Predictions of a model fitted to DFT

ML-r2SCAN+U and HSE06 run on MgO6W2 in Pmn2_1, #31 finished: birefringence = 0.470
ML-HSE06 run on FePS4 in C2/m, #12 finished: birefringence = 0.951
ML-HSE06+D3, of the electrons alone, at long wavelengths run on Sc3In5O12 in Ia-3d finished: birefringence = 0.000
ML-HSE06 run on BrFe2IO6Sr4 in C2/c, #15 finished: birefringence = 0.064
ML-r2SCAN+U and HSE06 run on La2Nb3O9V in P1, #1 finished: birefringence = 0.323
ML-HSE06 run on AcNaSSe in Pmm2, #25 finished: birefringence = 0.121
ML-HSE06 run on Al4O7Zn in C2/c, #15 finished: birefringence = 0.028
ML-HSE06 run on DyMg2NaNi4O14Ti2 in Imm2, #44 finished: birefringence = 0.238